# Predictions of a model fitted to DFT for materials that may not exist

MnHfN2 (space group I41/amd), (116) surface
functional: ML-r2SCAN
surface energy γ: 1.54 J/m²

(011̄8)-oriented trifluorophosphine surface (space group #160)
functional: ML-r2SCAN+rVV10
surface energy γ: 0.08 J/m²

(001)-oriented CuPdVO₆ surface (space group #18)
functional: ML-r2SCAN
surface energy γ: 0.71 J/m²

Ge37N35 (space group P3m1), (10-10) surface
functional: ML-r2SCAN
surface energy γ: 1.50 J/m²

(112̄0)-oriented ZrTiNb surface (space group #156)
functional: ML-r2SCAN
surface energy γ: 1.85 J/m²

K2Sn2O5 (space group C2/m), (111) surface
functional: ML-r2SCAN
surface energy γ: 0.62 J/m²

(118)-oriented Na₂Al₃AsS₄ surface (space group #119)
functional: ML-r2SCAN
surface energy γ: 0.58 J/m²

YAlAsH (space group P4/nmm), (001) surface
functional: ML-r2SCAN
surface energy γ: 0.88 J/m²

(100)-oriented Gd₂TiO₅ surface (space group #14)
functional: ML-r2SCAN
surface energy γ: 0.87 J/m²

CdAl16Pb7O32 (space group Pm), (001) surface
functional: ML-r2SCAN
surface energy γ: 0.92 J/m²

Ba2Nb2O7 (space group C2/m), (111) surface
functional: ML-r2SCAN
surface energy γ: 0.55 J/m²

(401)-oriented Sc₅Zr₂N₂ surface (space group #12)
functional: ML-r2SCAN
surface energy γ: 1.42 J/m²